Predictions of a model fitted to DFT for materials that may not exist (not calculations).

Calculations on non-crystalline As35In48Se17 with ML-r2SCAN+rVV10 (remark: a learned potential made the glass) yield a formation energy of -0.30 eV per atom.
With ML-r2SCAN+rVV10, we obtain for non-crystalline Li2O-SnO2-Ga2O3 (41.3 mol% SnO2 and 15.1 mol% Ga2O3, balance Li2O) (remark: a learned potential made the glass) a formation energy of -2.04 eV per atom.